crystal  method  remark  electron barrier from the first layer into the second [eV]
GaSb/In0.1875Ga0.8125As0.3125P0.6875 on GaAs(001)  ML-HSE06 + spin-orbit coupling  this method failed a lab check  0.05
Al₀.₀₆₂₅Ga₀.₉₃₇₅As₀.₇₅P₀.₂₅/AlP₀.₁₈₇₅As₀.₈₁₂₅ heterostructure, strained to Ge (110)  ML-HSE06 + spin-orbit coupling  this method failed a lab check  -0.09
AlN/In0.125Ga0.875N on AlN(0001)  ML-HSE06 + spin-orbit coupling  this method failed a lab check  -1.58
In₀.₅₆₂₅Al₀.₁₈₇₅Ga₀.₂₅As₀.₆₂₅P₀.₃₇₅/GaSb heterostructure, strained to InP (001)  ML-HSE06 + spin-orbit coupling  this method failed a lab check  0.55
In₀.₀₆₂₅Al₀.₄₃₇₅Ga₀.₅N/Al₀.₇₅In₀.₂₅N heterostructure, strained to GaN (0001)  ML-HSE06 + spin-orbit coupling  this method failed a lab check  -0.24
Hg₀.₀₆₂₅Mg₀.₉₃₇₅S₀.₆₂₅Te₀.₃₇₅/InAs heterostructure, strained to In₀.₅Al₀.₅As (001)  ML-HSE06 + spin-orbit coupling  this method failed a lab check  -1.16
In0.125Al0.625Ga0.25N/Mg0.125Cd0.1875Zn0.6875O on ZnO(0001)  ML-HSE06 + spin-orbit coupling  this method failed a lab check  -0.95
Ge₀.₉₃₇₅Si₀.₀₆₂₅/HgTe heterostructure, strained to GaSb (001)  ML-HSE06 + spin-orbit coupling  this method failed a lab check  0.07
Al0.8125Ga0.1875As0.8125Sb0.1875/MgSe on GaAs(001)  ML-HSE06 + spin-orbit coupling  this method failed a lab check  0.03
AlAs/Al₀.₆₂₅Ga₀.₃₇₅As₀.₈₇₅Sb₀.₁₂₅ heterostructure, strained to InP (001)  ML-HSE06 + spin-orbit coupling  this method failed a lab check  0.18
Al0.8125Ga0.1875P/GaAs0.8125Sb0.1875 on AlAs0.0625P0.9375(001)  ML-HSE06 + spin-orbit coupling  this method failed a lab check  0.32
AlSb/GaP₀.₅₆₂₅As₀.₄₃₇₅ heterostructure, strained to In₀.₃₇₅Ga₀.₆₂₅As (001)  ML-HSE06 + spin-orbit coupling  this method failed a lab check  -0.21
In₀.₅Ga₀.₅As₀.₈₁₂₅P₀.₁₈₇₅/MgSe₀.₆₈₇₅S₀.₃₁₂₅ heterostructure, strained to GaAs₀.₁₈₇₅Sb₀.₈₁₂₅ (001)  ML-HSE06 + spin-orbit coupling  this method failed a lab check  1.09
Cd₀.₂₅Zn₀.₇₅Te/Al₀.₆₈₇₅Ga₀.₃₁₂₅As₀.₅Sb₀.₅ heterostructure, strained to GaSb (001)  ML-HSE06 + spin-orbit coupling  this method failed a lab check  -0.19
InSb₀.₂₅As₀.₇₅/Al₀.₂₅In₀.₇₅As heterostructure, strained to GaSb (001)  ML-HSE06 + spin-orbit coupling  this method failed a lab check  0.25
Cd₀.₃₁₂₅Zn₀.₆₈₇₅Se/Ga₀.₆₈₇₅In₀.₃₁₂₅As heterostructure, strained to GaAs (001)  ML-HSE06 + spin-orbit coupling  this method failed a lab check  -0.13